SrY7Si8Pt4 [Cm] was studied in ML-HSE06, where its predicted band gap equals 0.00 eV. Within ML-HSE06, WMnAs2 [Pmn2_1] is found to have a predicted band gap of 0.00 eV.